Machine-learning estimates, not calculations

ferroelectric orthorhombic HfO2, Zr on the Hf sublattice immediately neighbouring Na on the Hf sublattice
functional: ML-HSE06
remark: shallow levels aren't counted
(0/-1) level measured from the valence band maximum: 0.96 eV

4H-SiC (space group P63mc), Mg at a site normally held by Si and an interstitial K atom on neighbouring sites
functional: estimated HSE06
binding energy for Mg_Si(-1) + K_i(+1) → Mg_Si–K_i(0): 1 eV

rutile TiO2 (space group P42/mnm), single Y atom replacing Ti next to the Ni_i defect
functional: ML-estimated HSE06
binding energy of the +1 complex: 0.16 eV

wurtzite AlN (space group P63mc), P_N substitutional defect adjacent to substitutional Si on the Al site
functional: ML-HSE06
pair binding energy (P_N(0) + Si_Al(-1) → P_N–Si_Al(-1)): 1.04 eV

wurtzite ZnO (space group P63mc), nearest-neighbour configuration of one Cu atom in place of a host Zn atom and La substituting for Zn
functional: ML-predicted HSE06
remark: shallow levels aren't counted
+1/0 level relative to the VBM: 2.23 eV

ZB GaAs, first-neighbour pair formed by Cu substituting for Ga and the Sb_Ga substitutional defect
functional: ML-HSE06
binding energy (Fermi level at the conduction band's bottom): 1.11 eV

diamond cubic Si, Cl_i-Fe_i pair
functional: ML-HSE06
remark: shallow levels aren't counted
transition level above valence band (+1/0): 0.98 eV

α-quartz SiO2, Nb in place of one Si atom paired with a missing O atom
functional: estimated HSE06
remark: shallow levels aren't counted
thermodynamic +3/+1 level above the valence band: 1.67 eV

fcc Al, vacancy-assisted As on Al sites (with V_Al)
functional: estimated r2SCAN
migration enthalpy: 0.81 eV

wurtzite GaN, diffusing Lu interstitials [+3]
functional: estimated r2SCAN
migration barrier: 1.48 eV

Hf0.5Zr0.5O2 in hafnia's polar orthorhombic form, with Hf and Zr in alternate (001) planes, Mg_Hf-Zr_i complex
functional: ML-predicted HSE06
remark: shallow levels aren't counted
thermodynamic 0/-1 level above the valence band: 4.81 eV

diamond, Be_C-Ti_C pair
functional: estimated HSE06
binding energy of the complex formed via Be_C(-2) + Ti_C(0) → Be_C–Ti_C(-2): -0.58 eV

zinc-blende AlAs (space group F-43m), Zn on Al's site next to a vacancy of As
functional: ML-HSE06
remark: shallow levels aren't counted
-1/-2 charge-state transition energy above the VBM: 1.84 eV

theta-Al2O3, C occupying one Al site in the first coordination shell of an interstitial Li atom
functional: ML-HSE06
remark: shallow levels aren't counted
transition level above valence band (-2/-3): 6.31 eV

monoclinic ZrO2 (space group P21/c), Re atom occupying a Zr site next to Sn on the Zr site
functional: ML-predicted HSE06
charge-neutral pair binding energy: 0.05 eV

cubic In2O3, F interstitial and one Ni atom in an interstitial position side by side
functional: ML-HSE06
binding energy at E_F = the host's own trapped hole's level: 0.06 eV